Machine-learning estimates, not calculations

crystal, space group, system, functional, migration barrier [eV]
indium phosphide, #216, "sulfur–vacancy pair moving on the phosphorus sublattice, zinc-blende, q=-2", estimated HSE, 2.42
SnO2, P42/mnm, "Ta migration by the interstitial mechanism, rutile, charge +1", estimated r²SCAN, 1.65
zirconium silicate, #141, "Ge_i migration, zircon-type, q=+4", ML-r²SCAN, 1.08
ordered Si0.5Ge0.5, #216, "Mn_i migration, ordered zinc-blende, q=+3", estimated r²SCAN, 0.89
indium(III) oxide, #206, "Co_i migration, bixbyite, q=0", surrogate r²SCAN, 0.63
yttria, #206, "strontium–vacancy pair moving on the yttrium sublattice, bixbyite, q=-4", ML-r²SCAN, 2.7
molybdenum disulphide, #194, "Ta_i migration, bulk 2H, q=+2", ML-r²SCAN, 1.57
MgO, Fm-3m, "Ge migration by the vacancy mechanism, rock-salt, on Mg's site, paired with a vacancy of Mg, charge 0", ML-r²SCAN, 2.55
aluminum oxide, #167, "Pt_i migration, corundum, q=+4", ML-r²SCAN, 4.34
tantalum, #229, "magnesium–vacancy pair moving on the tantalum sublattice, bcc", ML-estimated r²SCAN, 0.8
copper(I) oxide, #224, "Ru_i migration, cuprite, q=+2", estimated r²SCAN, 0.96
germanium, #227, "Hf_i migration, diamond-cubic, q=+4", surrogate HSE, 1.64
scandia, #206, "chlorine–vacancy pair moving on the oxygen sublattice, bixbyite, q=+1", ML-estimated HSE, 2.92
cadmium telluride, #216, "Re_i migration, zinc-blende, q=0", estimated HSE, 0.96
IGZO, #10, "Sr_i migration, ordered crystalline, q=+2", surrogate r²SCAN, 1.35
ZnS, F-43m, "As migration by the interstitial mechanism, zinc-blende, charge +3", ML-predicted r²SCAN, 1.17
gallium antimonide, #216, "calcium–vacancy pair moving on the gallium sublattice, zinc-blende, q=+2", ML-estimated r²SCAN, 1.82
STO, #140, "In_i migration, tetragonal, q=+1", ML-predicted HSE, 1.05
AlAs, F-43m, "S migration by the interstitial mechanism, zinc-blende, charge +2", surrogate r²SCAN, 1.21
boron arsenide, #216, "Mn_i migration, zinc-blende, q=+2", ML-HSE, 1.93
TiO2, P42/mnm, "Hf migration by the interstitial mechanism, rutile, charge +2", estimated r²SCAN, 1.84
silicon nitride, #176, "Se_i migration, β-phase, q=0", ML-r²SCAN, 0.2
zinc oxide, #186, "Ru_i migration, wurtzite, q=+2", ML-predicted r²SCAN, 1.33
yttrium oxyfluoride, #166, "cadmium–vacancy pair moving on the yttrium sublattice, rhombohedral, q=-4", ML-r²SCAN, 2.77
silica, #154, "Al_i migration, α-quartz, q=-1", ML-r²SCAN, 1.46
lithium tantalate, #161, "nitrogen–vacancy pair moving on the oxygen sublattice, rhombohedral, q=-1", ML-predicted HSE, 3.42
Au, Fm-3m, "Ba migration by the vacancy mechanism, fcc, on Au's site, paired with a vacancy of Au", ML-r²SCAN, 1.72
tungsten disulfide, #194, "Re_i migration, bulk 2H, q=+1", ML-predicted r²SCAN, 1.31
SiC, P63mc, "N migration by the vacancy mechanism, 4H, on C's site, paired with a vacancy of C, charge 0", estimated r²SCAN, 3.74
La2O3, P-3m1, "Ga migration by the vacancy mechanism, hexagonal, on O's site, paired with a vacancy of O, charge +1", estimated r²SCAN, 2.17
gallium nitride, #186, "Ru_i migration, wurtzite, q=+1", ML-estimated r²SCAN, 1.22
germania, #136, "Fe_i migration, rutile, q=0", ML-r²SCAN, 0.38